formula  symmetry  system  functional  median lifetime of heat-carrying phonons [ps]
AgInGeTe4  #82  300 K  ML-r2SCAN+rVV10  33.2
YBi2N4  C2/c  at 300 K  ML-r²SCAN  13.8
SbAsTe  #14  300 K  ML-r²SCAN  10.9
Zr2Mn10S3O21  #5  300 K  ML-r2SCAN+U+rVV10  8.6
Cu2MgGeSe4  #31  300 K  ML-r2SCAN+rVV10  54
Ba2HgBr6  #14  300 K  ML-r2SCAN+rVV10  7.4
V2O3Cl  Imma  at 300 K  ML-r2SCAN+U  8.7
SrMgSi2O6  #15  300 K  ML-r²SCAN  7.0
Li3NbV2S9  #63  300 K  ML-r²SCAN  7.1
AmSb3O9  #12  300 K  ML-r²SCAN  16.8
Tl3Ag6AsS7  #10  300 K  ML-r²SCAN  2.63
Ag2ZnGeSe3S  P21/m  at 300 K  ML-r2SCAN+rVV10  3.22
Al2ZnCdGe2O9  P1  at 300 K  ML-r²SCAN  16.5
Cs2MgSe2  Ibam  at 300 K  ML-r²SCAN  4.6
K3In2Cl9  #167  300 K  ML-r2SCAN+rVV10  2.56
VZrPt2Bi2  #122  300 K  ML-r²SCAN  38.3